Surrogate-model predictions

Formula	Space group	System	Functional	Result
θ-Al2O3	C2/m	O_Al-Se_O pair	estimated HSE06	charge-conserving binding energy for O_Al(+1) + Se_O(+1) → O_Al–Se_O(+2) 1.74 eV
germanium	-	Pt_Ge-S_Ge complex	ML-predicted HSE06	pair binding energy at total charge +2 1.04 eV
monoclinic ZrO2	-	Sc_Zr substitutional defect directly beside Sn on the Zr sublattice	ML-estimated HSE06	fixed-charge binding energy (q = -3) -0.22 eV
bixbyite In2O3	Ia-3	Ag on In's site next to Mg on In's site	ML-predicted HSE06	binding energy of the complex formed via Ag_In(+1) + Mg_In(0) → Ag_In–Mg_In(+1) 0.91 eV